Rough figures, taken from calculations and perturbed at random.

Using approximate hybrid DFT (HSE06), we find that the partition energy (inside In0.25Ga0.75N less inside GaN) for arsenic occupying the nitrogen site at the boundary between the In<sub>0.25</sub>Ga<sub>0.75</sub>N layer and the underlying GaN(0001) (areal density 2.85 × 10¹⁴ cm⁻²) is -0.31 eV.
Within approximate DFT (r2SCAN), the energy relative to the main interface site (in place of Ge, in the second atomic layer of Ge) for the Si<sub>0.5</sub>Ge<sub>0.5</sub>/Ge(001) heterojunction with an interfacial Ge or Si atom replaced by Pb (areal density 1.55 × 10¹⁴ cm⁻²) (remark: the alloy is an ordered stand-in) comes to -0.02 eV.
Applied to C on O's site next to a vacancy of O in alpha-quartz SiO2 (P3221) (remark: the host may rearrange around C_O–v_O(+4); C_O–v_O(+4) may not be converged), approximate PBE0 gives the binding energy (positive if they attract) (C_O(+2) + v_O(+2) → C_O–v_O(+4)) as -2.0 eV.
Going by approximate hybrid DFT (HSE06), the energy relative to the main interface site (in place of Ge, in the interior of Ge) for substitutional Be on the Ge site at the GaAs/Ge(110) interface (areal density 1.46 × 10¹⁴ cm⁻²) should be 0.12 eV.
The predicted electron barrier from the lower sheet into the upper for monolayer GeS stacked on monolayer WSi<sub>2</sub>N<sub>4</sub>, using approximate r2SCAN+rVV10 with HSE06 band edges, is about -0.20 eV.
For the Hf-Na pair (Hf<sub>Si</sub>–Na<sub>i</sub>) in α-quartz SiO<sub>2</sub> (No. 154), the metastable transition level above valence band (+1/0) at the approximate DFT (r2SCAN) level of theory is about 5.27 eV.
Approximate DFT (r2SCAN) puts the metastable transition level above valence band (+1/0) for Ga on Sn's site next to Y on Sn's site in alpha-SnO (P4/nmm) at about -0.24 eV.
With exchange and correlation described by approximate hybrid DFT (HSE06), the migration barrier (along [0 0 1]) for interstitial Sn (Sn<sub>i</sub>) diffusion in α-quartz GeO<sub>2</sub> (No. 152, 2+ charge state) is 0.30 eV.
The approximate hybrid DFT (HSE06) functional places the binding energy (positive if they attract) (Fermi level at the valence band's top) for the Te-Zn pair (Te<sub>As</sub>–Zn<sub>Ga</sub>) in zinc-blende GaAs at 0.45 eV.
The approximate DFT (r2SCAN) value of the metastable transition level above valence band (-4/-5) for C on O's site next to Ta on Hf's site in HfO2 (Pca21) (remark: some electrons of C_O–Ta_Hf(-5) may be the host's own; C_O–Ta_Hf(-5) may not be converged) is about 4.67 eV.
The approximate DFT (r2SCAN) functional places the activation energy of diffusion for Rh-vacancy-assisted migration of Rh-site vanadium in fcc Rh (No. 225) at 3.4 eV.
Approximate HSE06 + spin-orbit coupling predicts the segregation energy from the bulk for the S-doped a-Ti<sub>0.50</sub>(Si,Ge)0.50/Si<sub>0.5</sub>Ge<sub>0.5</sub> contact (sample 4, dopant on Ge site 3 in plane 5, with 1 Ge and 3 Si neighbors) to be -0.48 eV.
If you need the electron barrier from the lower sheet into the upper for monolayer GeBi<sub>2</sub>Te<sub>4</sub> stacked on monolayer WSe<sub>2</sub>, approximate r2SCAN+rVV10 with HSE06 band edges gives about -0.8 eV.
Note that the approximate PBE0 transition level above valence band (+1/0) for the C-Ca pair (C<sub>Al</sub>–Ca<sub>Al</sub>) in alpha-Al<sub>2</sub>O<sub>3</sub> is about 1.49 eV.
For the Li-N pair (Li<sub>Zn</sub>–N<sub>O</sub>) in InGaZnO<sub>4</sub> (No. 10, ordered alloy phase), the metastable transition level above valence band (+3/+2) expected from approximate DFT (r2SCAN) is about -0.1 eV.
